Output of a DFT surrogate for known or invented materials (not first-principles results):

crystal  symmetry  system  theory  remark  result
rhombohedral As2Li11NaP2  R-3m, rhombohedral  -  ML-r2SCAN+rVV10  -  bulk modulus B0 38.1 GPa
trigonal Al5C8HfSc3Zr2  P3m1, trigonal  (01-13)-oriented surface  an ML model of the study of adsorption in HSE06+D4 (starting from r2SCAN's structures)  -  O adsorption energy (HSE06+D4) -2.54 eV
tetragonal Cs4MgPoRb2Se8V2  I-4, tetragonal  -  an ML model of an optimally tuned hybrid with spin-orbit coupling  -  estimated Eg 2.56 eV
LuNbO4(110) with an YGa2(11-20) overlayer  -  -  ML-r2SCAN+rVV10  this method failed a lab check  separation work 1.24 J/m^2
Mg3P2  Ia-3  Al on Mg's site  ML-r2SCAN with HSE06 band edges  further charges may be stable  charge-state transition level (+1/0) referenced to the VBM 2.19 eV
rhombohedral Ca4Pd9Rh3Sc16  R-3m, rhombohedral  -  ML-r2SCAN meta-GGA  -  bulk modulus B0 71 GPa
tetragonal AgBBr4  I-4, tetragonal  (123)-oriented surface  ML-r2SCAN+rVV10  -  IP 6.82 eV
orthorhombic B2Ge2O8Sr  Pnma, orthorhombic  -  ML-r2SCAN meta-GGA  without LO-TO splitting  highest Γ-point phonon frequency 1165 cm⁻¹
triclinic Be2S6Sc2Zn  P-1, triclinic  -  ML-HSE06 hybrid DFT  -  estimated Eg 2.44 eV
LaAlxLu1−xO3 (x = 0.25)/SrHfO3 (substrate: SrTiO3(001))  -  -  an ML model of a dielectric-dependent hybrid with spin–orbit coupling  this method failed a lab check  Ec(SrHfO3) - Ec(LaAl0.25Lu0.75O3) -1.00 eV
tetragonal O8TiZr3  I-42m, tetragonal  -  ML-r2SCAN meta-GGA  -  static dielectric constant κ 40.8
largely disordered Sc3Pb gate on HfO2  -  -  ML-r2SCAN meta-GGA  a learned potential made the glass  unrelaxed W_sep 3.86 J/m^2
rhombohedral H2O3Pd  R3m, rhombohedral  -  ML-r2SCAN+U  -  bulk modulus B0 93 GPa
C15H7NO3  P21  (100) surface  ML-RPBE  -  adsorption energy of atomic hydrogen at the GGA-RPBE level 0.22 eV
Sc3Ti4N8  I4/mmm  (100) surface  ML-r2SCAN meta-GGA  -  E_surf 1.25 J/m^2
trigonal Fe2Li4Ni3O14Si3  P3, trigonal  -  ML-r2SCAN+U  -  estimated Eg 2.49 eV